Estimates for ideal, clean interfaces

According to ML-r2SCAN+rVV10, cubic CdTe(111)B on hexagonal BN(0001) has a separation work of 0.3 J/m².
According to ML-r2SCAN+rVV10, orthorhombic Mo2C(101) on orthorhombic TaB(001) has a separation work of 4.9 J/m².
According to ML-r2SCAN+rVV10, hexagonal NbSe2(0001) on monoclinic Co2Al9(101) has a separation work of 1.6 J/m².
At the ML-r2SCAN+rVV10 level, hexagonal Zr(10-11) on orthorhombic InSbS3(001) (remark: this method failed a lab check: work of separation) shows a separation work of 3.5 J/m².
According to ML-r2SCAN+rVV10, tetragonal V5Si3(100) on cubic Ir(100) has a separation work of 6 J/m².
At the ML-r2SCAN+rVV10 level, Fm-3m Rb2O(111) on R-3m CsICl2(11-20) shows a separation work of 0.6 J/m².
At the ML-r2SCAN+rVV10 level, cubic Cu(111) on hexagonal BaAgP(10-10) (remark: this method failed a lab check: work of separation) shows a separation work of 1.2 J/m².
According to ML-r2SCAN+rVV10, triclinic In4Sn3O12(001) on tetragonal CdAs2(100) has a separation work of 1.1 J/m².
At the ML-r2SCAN+rVV10 level, P63/mmc Ru(10-10) on Pm-3m YPt3(100) shows a separation work of 4.6 J/m².
At the ML-r2SCAN+rVV10 level, trigonal Er2O2Se(0001) on hexagonal ZnO(0001)A shows a separation work of 1.9 J/m².
At the ML-r2SCAN+rVV10 level, cubic RuAl(110) on hexagonal V2GaC(0001) shows a separation work of 5.3 J/m².
At the ML-r2SCAN+rVV10 level, orthorhombic SrNbO3(100) on tetragonal WSi2(001) shows a separation work of 2.6 J/m².
At the ML-r2SCAN+rVV10 level, cubic Ag(110) on cubic Ta(100) shows a separation work of 3.2 J/m².
At the ML-r2SCAN+rVV10 level, Fm-3m LiI(111) on P63/mmc WS2(0001) shows a separation work of 0.3 J/m².
At the ML-r2SCAN+rVV10 level, cubic Rh2P(110) on cubic NaF(100) (remark: this method failed a lab check: work of separation) shows a separation work of 0.3 J/m².
According to ML-r2SCAN+rVV10, Mg(0001) on BN(0001) (layered boron nitride structure) (remark: this method failed its lab check) has an ideal work of separation (W_sep) of 0.2 J/m².